Estimates, from a fitted model

# ML-estimated dielectric constant; ML-estimated volume per atom [Å³]; ML-estimated melting point [kelvin]; ML-estimated coefficient of thermal conductivity [W/(m K)]; ML-estimated band gap [electronvolts]
Nd3FeO6: 18 14.48 2165 3.2 2.83
Ba0.84Ca0.16ZrO3: 53 14.53 2647 3.8 4.92
Gd4Ti3O12: 43 11.92 2158 2.1 3.95
CsLaIBr3: 7.8 39.5 942 0.50 4.75
Ba12Ti2W3O25: 23 16.55 1890 1.2 3.43
NdClS: 14 23.5 1547 1.6 2.90
lithium thulium oxide: 13 12.42 2172 5.2 6.18
Ba2DyTa0.85Nb0.15Ce0.018O6.036: 36 15.15 2760 2.7 4.08
Ca3Si4Ta6O26: 36 12.77 1888 2.6 4.58
Hf0.87Y0.13O1.943: 23 11.75 2438 2.6 5.57
YDyP2O8: 8 12.09 1875 6.4 8.03
Pr2Ge2O7: 13 13.55 1709 2.2 4.73
YFe0.55W0.45O3: 18 11.99 1899 3.0 0.98
Ge0.87Si0.13O2: 7.1 12.80 1326 6.8 5.24
Ge0.75W0.25O2: 18 10.12 1539 8 2.26
Ba2FeNbMo0.018S0.002O6.06: 44 13.34 2093 3.3 2.09
Ca0.8Ni0.2O: 12 12.66 2412 6.2 3.66
SiTe2O6: 10 13.86 1076 3.2 4.58
Sr2CaSO6: 12 13.28 1910 2.1 5.55
SBiSbSe2: 110 26.5 921 0.67 0.71
SrSiSnO5: 15 12.93 1893 3.0 5.11
SrPbSO6: 10 14.14 1322 2.6 3.26
TiBe2Hg3Si2As6O20: 12 14.44 1011 1.5 3.21
Ta2S5: 20 20.2 1428 3.0 0.81
LiCe2Br7: 9 29.8 927 0.72 3.63
Ni2SiS4: 11 16.51 1334 3.1 1.49
Sr3MgO4: 13 15.21 2281 3.8 5.39
O8PbZr3: 25 11.92 2046 3.3 3.45
BeAlSiO4(OCl): 5.7 11.98 1585 6.4 7.42
CuMnB2O5: 8 9.88 1297 5.5 2.42
Li4Nb8GeAs4O34: 17 12.02 1336 2.4 3.66
Yb2Mn4CuSn3O15: 18 11.57 1665 3.3 2.04